# Approximate values from a learned model for real and hypothetical materials (not first-principles results)

When Y2RuB2 [Immm] is calculated with ML-r²SCAN, the interband part of Im ε(ω) at a photon energy of 1.5 eV is 19.1.

We ran ML-r²SCAN on AuYSi11 [C2/m, no. 12] and found that its interband part of Im ε(ω) at a photon energy of 1.5 eV is 18.3.

We ran ML-r²SCAN on Pt2Ir4Sc9Sr6 [I4/mmm, no. 139] and found that its interband part of Im ε(ω) at a photon energy of 1.5 eV is 18.0.

We ran ML-r²SCAN on CaMg9Bi3 [C2/m] and found that its interband part of Im ε(ω) at a photon energy of 1.5 eV is 29.1.

We ran ML-r²SCAN on ErHgGa [P-62m] and found that its interband part of Im ε(ω) at a photon energy of 1.5 eV is 30.8.

We ran ML-r²SCAN on Y2AuIn3 [Fmmm] and found that its interband part of Im ε(ω) at a photon energy of 1.5 eV is 23.9.

We ran ML-r²SCAN on Ga3Ni2La2 [C2/m, no. 12] and found that its interband part of Im ε(ω) at a photon energy of 1.5 eV is 25.0.

When Co4Al10Sc3Zr3 [P-3m1, no. 164] is calculated with ML-r²SCAN, the interband part of Im ε(ω) at a photon energy of 1.5 eV is 25.2.

We ran ML-r²SCAN on AgMnSrP [P4/nmm, no. 129] and found that its interband part of Im ε(ω) at a photon energy of 1.5 eV is 11.5.

We ran ML-r²SCAN on V4ZrRu5 [P4/mmm] and found that its interband part of Im ε(ω) at a photon energy of 1.5 eV is 32.5.

When SnPb4Ba2Ge3 [P-4m2, no. 115] is calculated with ML-r²SCAN, the interband part of Im ε(ω) at a photon energy of 1.5 eV is 21.1.

When Zn4LaBa3 [P4/mmm, no. 123] is calculated with ML-r²SCAN, the interband part of Im ε(ω) at a photon energy of 1.5 eV is 15.9.

We ran ML-r²SCAN on Ir21Fe35Ti [Imma, no. 74] and found that its interband part of Im ε(ω) at a photon energy of 1.5 eV is 29.3.

We ran ML-r²SCAN on SnNb4Ag3 [I4/mmm, no. 139] and found that its interband part of Im ε(ω) at a photon energy of 1.5 eV is 26.5.

We ran ML-r²SCAN on Ca11Cu3Ag2Pd6 [P-31m] and found that its interband part of Im ε(ω) at a photon energy of 1.5 eV is 17.7.

When Ba2Ni3Si5 [Ibam] is calculated with ML-r²SCAN, the interband part of Im ε(ω) at a photon energy of 1.5 eV is 16.9.

We ran ML-r²SCAN on Si4Ni3Ir4PtW4 [P2/m] and found that its interband part of Im ε(ω) at a photon energy of 1.5 eV is 28.7.

We ran ML-r²SCAN on Au2Ag9La3 [Immm, no. 71] and found that its interband part of Im ε(ω) at a photon energy of 1.5 eV is 20.3.

When RhPd2Al8 [C2/m] is calculated with ML-r²SCAN, the interband part of Im ε(ω) at a photon energy of 1.5 eV is 25.0.

We ran ML-r²SCAN on Co14In2AlCa2Sr [Pm, no. 6] and found that its interband part of Im ε(ω) at a photon energy of 1.5 eV is 25.4.

When La14Mg36Ni7Ge2Pt8 [I4/mmm, no. 139] is calculated with ML-r²SCAN, the interband part of Im ε(ω) at a photon energy of 1.5 eV is 24.9.

When SrLa2Zn2In2 [R-3m] is calculated with ML-r²SCAN, the interband part of Im ε(ω) at a photon energy of 1.5 eV is 34.0.

When Ru6Sr2NaKAs6 [P3m1, no. 156] is calculated with ML-r2SCAN+rVV10, the interband part of Im ε(ω) at a photon energy of 1.5 eV is 12.6.

When Mg2PdZr3 [P4mm, no. 99] is calculated with ML-r²SCAN, the interband part of Im ε(ω) at a photon energy of 1.5 eV is 31.2.

When TiRh2Au2 [P4/nmm] is calculated with ML-r²SCAN, the interband part of Im ε(ω) at a photon energy of 1.5 eV is 37.4.

When ZnCo2Hf [Fm-3m, no. 225] is calculated with ML-r²SCAN, the interband part of Im ε(ω) at a photon energy of 1.5 eV is 26.0.

When Pt3SrSb2 [C2/m, no. 12] is calculated with ML-r²SCAN, the interband part of Im ε(ω) at a photon energy of 1.5 eV is 20.5.

We ran ML-r²SCAN on Y7Pd10Pt [I4mm] and found that its interband part of Im ε(ω) at a photon energy of 1.5 eV is 18.6.

We ran ML-r²SCAN on CrCuPdZr [P6_3mc, no. 186] and found that its interband part of Im ε(ω) at a photon energy of 1.5 eV is 23.4.

We ran ML-r²SCAN on Ga2CoSc6 [P-62m, no. 189] and found that its interband part of Im ε(ω) at a photon energy of 1.5 eV is 19.5.

When CuSbPt3Au3 [P6/mmm, no. 191] is calculated with ML-r²SCAN, the interband part of Im ε(ω) at a photon energy of 1.5 eV is 22.9.

When MnTeAs2 [P2_1/m, no. 11] is calculated with ML-r2SCAN+rVV10, the interband part of Im ε(ω) at a photon energy of 1.5 eV is 18.6.